Surrogate-model predictions

ML-HSE predicts that substitutional Lu on the Hf site complexed with substitutional Y on the Hf site in o-HfO2 (space group Pca21) has a binding energy of the complex (Fermi level at the host's own trapped hole's level, positive means attraction) of 0.7 eV.

ML-HSE predicts that Al at a substitutional site complexed with Bi at a substitutional site in diamond cubic Si has a binding energy of the complex (EF = Ev + Eg/2, positive means attraction) of 0.67 eV.

surrogate HSE predicts that substitutional Sr on the Zr site complexed with substitutional Zn on the Zr site in baddeleyite (ZrO2) has a binding energy of the complex (Sr_Zr^2- + Zn_Zr^2- -> (Sr_Zr–Zn_Zr)^4-, positive means attraction) of -0.39 eV.

estimated HSE predicts that a missing Ga atom complexed with Mn at an interstitial site in hexagonal GaN has a binding energy of the complex (v_Ga^0 + Mn_i^2+ -> (v_Ga–Mn_i)^2+, positive means attraction) of 3.89 eV.

ML-predicted HSE predicts that C at an interstitial site complexed with Li at an interstitial site in α-Al2O3 has a binding energy of the complex (neutral pair from neutral constituents, positive means attraction) of 4.07 eV.

estimated HSE gives substitutional B on the Ga site complexed with substitutional W on the Ga site in beta-Ga2O3 (space group C2/m) a binding energy of the complex (B_Ga^0 + W_Ga^3+ -> (B_Ga–W_Ga)^3+, positive means attraction) of 0.43 eV.

estimated HSE predicts that substitutional Be on the B site complexed with substitutional Cu on the B site in cubic BN has a binding energy of the complex (neutral pair from neutral constituents, positive means attraction) of 1.22 eV.

ML-estimated HSE gives substitutional Cd on the Zn site complexed with substitutional Hf on the Ga site in monoclinic InGaZnO4 (indium gallium zinc oxide) (space group P2/m) (modeled as an ordered alloy) a binding energy of the complex (neutral pair from neutral constituents, positive means attraction) of 0.12 eV.

ML-predicted HSE predicts that substitutional Ba on the Hf site complexed with Fe at an interstitial site in monoclinic ordered Hf0.5Zr0.5O2 (space group Pc) (modeled as an ordered alloy) has a binding energy of the complex (Fermi level at the host's own trapped hole's level, positive means attraction) of -0.46 eV.

ML-predicted HSE predicts that substitutional Ga on the C site complexed with a missing Si atom in 4H-SiC has a binding energy of the complex (neutral pair from neutral constituents, positive means attraction) of 3.53 eV.

ML-HSE gives Sc on Si's site next to Zr on Si's site in α-quartz SiO2 (space group P3221) a binding energy of the complex (Sc_Si^1- + Zr_Si^0 -> (Sc_Si–Zr_Si)^1-, positive means attraction) of -0.18 eV.

ML-estimated HSE gives Sc on Al's site next to interstitial Mn in wurtzite AlN (space group P63mc) a binding energy of the complex (Sc_Al^0 + Mn_i^2+ -> (Sc_Al–Mn_i)^2+, positive means attraction) of 0.29 eV.